Output of a DFT surrogate for possibly hypothetical materials (not calculations):

formula	theory	shortest interatomic distance across the interface [Å]
P63/mmc Zr3Al3C5(0001) on R-3m CsNdSe2(0001)	ML-r2SCAN+rVV10	3.47
Pmc2₁ ScAlN₂(100) [wurtzite (11-20)] on top of I-42d CuGaSe₂(103)	ML-r2SCAN+rVV10	1.84
I4/mcm Nb₅Si₃(110) on top of C222₁ Y₃TaO₇(110)	ML-r2SCAN+rVV10	2.03
R-3m BaGeF6(11-20) on I4/mmm NbPd3(001)	ML-r2SCAN+rVV10	2.11
Pm-3m TmAu(100) on F-43m CdS(100)	ML-r2SCAN+rVV10	2.64
R-3m RbTbSe₂(10-14) on top of Cmcm SnSe(010), coincidence cell 2	ML-r2SCAN+rVV10	3.06
Fm-3m LiCl(100) on top of Pm-3m Ca₃PN(110)	ML-r2SCAN+rVV10	1.95
Fm-3m NaH(100) on I41/a SrMoO4(001)	ML-r2SCAN+rVV10	2.37
Pm-3m RuAl(110) on top of I-4 Zr₃Te(110), coincidence cell 2	ML-r2SCAN+rVV10	2.51
P21/m HfS3(001) on P4/mmm FeNi(001)	ML-r2SCAN+rVV10	2.18
P6₃/mmc Ru(0001) on top of Cm ScAl₃N₄(010) [wurtzite (11-20)]	ML-r2SCAN+rVV10	2.08
Cmcm YGe3(010) on Cm InGa3N4(010) [wurtzite (11-20)]	ML-r2SCAN+rVV10	2.17
Pm-3m FeNi₃(100) on top of I4₁/amd TiO₂(112)	ML-r2SCAN+rVV10	1.89
Pm-3m Ni3Ge(100) on Pmc21 AlGaN2(010) [wurtzite (10-10)]	ML-r2SCAN+rVV10	1.95
P6₃/mmc Re(10-11) on top of P6/mmm NbB₂(11-20), coincidence cell 4	ML-r2SCAN+rVV10	2.13
Fm-3m TaC(100) on top of P6₃mc BeO(10-10)	ML-r2SCAN+rVV10	2.01
P213 RuSi(110) on P-3m1 SrZn2As2(10-11)	ML-r2SCAN+rVV10	2.42
C2/m SrBi₂O₄(100) on top of P2₁/m Y₂S₃(10-1)	ML-r2SCAN+rVV10	2.29
Pnma NaMgF3(101) on R3m MoS2(0001)	ML-r2SCAN+rVV10	2.86
P-3m1 La₂O₂S(0001) on top of P4/nmm BaHBr(001)	ML-r2SCAN+rVV10	2.90
P4₂/nmc ZrO₂(101) on top of P-62m Pd₂Si(11-21)	ML-r2SCAN+rVV10	1.68
R-3m Sb(0001) on Fm-3m Rb2Te(111)	ML-r2SCAN+rVV10	3.62
Fm-3m BaF₂(111) on top of P2₁/c LaTaO₄(100), coincidence cell 3	ML-r2SCAN+rVV10	2.37
Pm-3m NdHg(100) on C2221 BaNb2O6(010)	ML-r2SCAN+rVV10	2.34